| compound | space group | functional | mean imaginary part of the interband dielectric function from 800 to 2500 nm |
|---|---|---|---|
| orthorhombic Hf2ZnAl2 | Amm2, orthorhombic | ML-r2SCAN meta-GGA | 31.3 |
| orthorhombic Ca2SnC2 | Cmce, orthorhombic | ML-r2SCAN meta-GGA | 15.5 |
| tetragonal NbVGa2 | P4/nmm, tetragonal | ML-r2SCAN meta-GGA | 41.4 |
| Ba2PtSi | P4/mbm | ML-r2SCAN meta-GGA | 18.9 |
| hexagonal HfMn2 | P63/mmc, hexagonal | ML-r2SCAN meta-GGA | 39.6 |
| tetragonal La8EuNi8Ge2B2 | I4/mmm, tetragonal | ML-r2SCAN meta-GGA | 36.2 |
| VFeNiIr | Pmmm | ML-r2SCAN meta-GGA | 39.6 |
| orthorhombic Hf3TaNb2W2C | Pmn21, orthorhombic | ML-r2SCAN meta-GGA | 45.5 |
| tetragonal Y2Sc2CBi2 | I4/mmm, tetragonal | ML-r2SCAN+rVV10 | 17.4 |
| tetragonal Sc2Pd9Ga | P4/mmm, tetragonal | ML-r2SCAN meta-GGA | 29.1 |
| tetragonal La2Pt3CuSi4 | P-4m2, tetragonal | ML-r2SCAN meta-GGA | 27.2 |
| orthorhombic Sc3Mn4P4 | Immm, orthorhombic | ML-r2SCAN meta-GGA | 29.0 |
| tetragonal ScNiIrMn | I-4m2, tetragonal | ML-r2SCAN meta-GGA | 45.7 |
| tetragonal CaMg2In | P4/nmm, tetragonal | ML-r2SCAN meta-GGA | 40.7 |
| La2MgPd3Sn4 | P-4m2 | ML-r2SCAN meta-GGA | 23.0 |
| Sr2Co2GaC | Immm | ML-r2SCAN meta-GGA | 19.1 |